Estimated by a model fitted to DFT

| compound | method | remark | result |
|---|---|---|---|
| Aem2 Ta3S2(010) on P42/mnm TaO2(101) | ML-r2SCAN+rVV10 | - | work of separation per unit area 0.68 J m-2 |
| cubic TbHg (110) deposited on cubic TaC (100) | ML-r2SCAN+rVV10 | - | work of separation per unit area 2.17 J m-2 |
| cubic Ir (100) deposited on cubic Laves phase YRh2 (111) | ML-r2SCAN+rVV10 | - | work of separation per unit area 4.9 J m-2 |
| trigonal SiTe2 (01-11) deposited on body-centered cubic Mo (110) | ML-r2SCAN+rVV10 | - | work of separation per unit area 3.29 J m-2 |
| hexagonal Ti2InN (0001) deposited on L12 TmIn3 (111) | ML-r2SCAN+rVV10 | - | work of separation per unit area 3.13 J m-2 |
| corundum-type Mg4Nb2O9 (0001) deposited on monoclinic ZnSiO3 (100) | ML-r2SCAN+rVV10 | - | work of separation per unit area 1.93 J m-2 |
| Pm-3m Cu3Au(100) on I4/mcm Zr2Ni(110) | ML-r2SCAN+rVV10 | - | work of separation per unit area 3.59 J m-2 |
| cubic LuNiSb (110) deposited on cubic Ca3SnO (100) | ML-r2SCAN+rVV10 | - | work of separation per unit area 1.16 J m-2 |
| Ce (111) on a Si-terminated La2SiO5 (010) substrate | ML-r2SCAN+rVV10 | this method failed a lab check: a work of adhesion's change between two substrates | interface separation energy 1.28 J m-2 |
| monoclinic Nb2Se3 (10-1) deposited on tetragonal ZrSiS (001) | ML-r2SCAN+rVV10 | - | work of separation per unit area 0.35 J m-2 |
| orthorhombic RuB2 (110) deposited on hexagonal NbN (10-12) | ML-r2SCAN+rVV10 | - | work of separation per unit area 4.27 J m-2 |
| cubic Laves phase LuIr2 (100) deposited on TaN (10-11) [P-6m2] | ML-r2SCAN+rVV10 | - | work of separation per unit area 4.05 J m-2 |
| CrB-type TaB (010) deposited on orthorhombic PdGe (101) | ML-r2SCAN+rVV10 | - | work of separation per unit area 4.04 J m-2 |
| CuAu-I-type MnPt (101) deposited on rhombohedral AgScO2 (0001) | ML-r2SCAN+rVV10 | this method failed a lab check: work of separation | work of separation per unit area 1.77 J m-2 |
| CoAl (110) on a BaF2 (110) substrate | ML-r2SCAN+rVV10 | this method failed a lab check: a work of adhesion's change between two substrates | interface separation energy 0.46 J m-2 |
| monoclinic Pd7Se2 (001) deposited on ilmenite-type CaSnO3 (10-14) | ML-r2SCAN+rVV10 | this method failed a lab check: work of separation | work of separation per unit area 1.03 J m-2 |
| hexagonal WC (11-20) deposited on orthorhombic CdP2 (110) | ML-r2SCAN+rVV10 | this method failed a lab check: work of separation | work of separation per unit area 2.19 J m-2 |
| tetragonal Hf3Ge (100) deposited on L12 NbRh3 (100) | ML-r2SCAN+rVV10 | - | work of separation per unit area 4.97 J m-2 |
| Pnma Co2Si(001) on Fd-3m Fe3O4(100) | ML-r2SCAN+rVV10 | - | work of separation per unit area 2.54 J m-2 |
| cubic SrMg (100) deposited on cubic V3Si (100) | ML-r2SCAN+rVV10 | - | work of separation per unit area 2.31 J m-2 |
| cubic LaSn3 (110) deposited on zinc-blende AgI (110) | ML-r2SCAN+rVV10 | this method failed a lab check: work of separation | work of separation per unit area 1 J m-2 |
| cubic ZrB12 (100) deposited on tetragonal Na2HgO2 (001) | ML-r2SCAN+rVV10 | this method failed a lab check: work of separation | work of separation per unit area 0.94 J m-2 |
| P63/mmc GaS(0001) on I4/mmm Ba3In2O6(001) | ML-r2SCAN+rVV10 | - | work of separation per unit area 0.35 J m-2 |
| orthorhombic CoB (210) deposited on orthorhombic LaRhO3 (001) | ML-r2SCAN+rVV10 | this method failed a lab check: work of separation | work of separation per unit area 2.36 J m-2 |